Estimates, from a fitted model

For each compound: ML-estimated enthalpy of formation from the elements [eV/atom]; ML-estimated Debye temperature θ_D [K]; ML-estimated shear modulus [gigapascals]
rubidium perbromate = -0.50 195 8.2
Mg(GaH4)2 = 0.00 273 7.6
NiPd3 [Pm-3m] = -0.04 312 59
CoLi2 = 0.04 325 14.1
Nd2Sb2Se3Te3 = -1.04 186 21.8
cubic SbZn3 [Pm-3m] = -0.01 200 20.7
Ga2Ta3 = -0.29 326 102
Br3F21La2 = -2.04 192 8.6
Be3P2 = -0.49 751 75
cubic F7NaNi2Sr [Fd-3m] = -2.91 397 32.7
NbPb3 = 0.04 125 21.3
Zn3WN4 = -0.37 427 64
Fe4C3 = 0.07 554 95
Ga2Se0.06O2.94 = -2.24 547 79
TiN0.744O0.186 = -1.97 755 166
Cr23Si6 = -0.22 658 133
GeK4Mg2O12Te3 = -1.93 325 26.4
Te0.5P0.5 = 0.02 195 15.9
O4SnV = -2.21 573 100
F6Nb6O14Zr = -3.11 387 44.5
RbCrTe2O6 [Pnma] = -1.64 281 25.5
Pt0.8Fe0.2S1.92 = -0.40 281 37.7
NaPd = -0.16 242 23.3
Fe0.75Mn0.25N0.91 = -0.30 485 63
CuErSn = -0.60 310 53
AsNa = -0.40 242 13.5
europium(III) bromide = -2.03 149 11.0
cubic CaNb2 [Fd-3m] = 0.09 251 30.8
Cl6Cs4CuI6Sm2 = -1.93 126 7.3
Y4FeC2SBr5 = -1.60 211 18.6
CGaK2NaO5 = -2.06 374 24.0
H3NaZn = -0.17 361 15.8